Task: estimate the ML-r2SCAN meta-GGA result for amorphous Al70Zr19La11 oxide (remark: a learned potential made the glass).
Answer: low-frequency dielectric constant 13